Formula, Symmetry, System, Functional, Remark, Result
hexagonal YAg₆Sn₃Se, "P6̄m2, hexagonal", "Se–Sn exchange defect, charge: 0", ML-r²SCAN, -, energy to exchange two nearby atoms 0.75 eV
orthorhombic V₆Si₅ (112) surface, "Ibam, orthorhombic", -, ML-r²SCAN, -, surface energy 2.35 J/m²
tetragonal Ag₃InGa₂Se₆ (001) surface, "I4̄, tetragonal", -, ML-r2SCAN+rVV10, -, surface energy 0.59 J/m²
"interface of AlGaAs (Al fraction 0.4375) with In₀.₁₂₅Al₀.₇₅Ga₀.₁₂₅Sb, coherently strained to (001)-oriented In₀.₁₂₅Al₀.₈₇₅Sb", -, -, ML-HSE06+SOC, this method failed a lab check, hole barrier from the first layer into the second -0.07 eV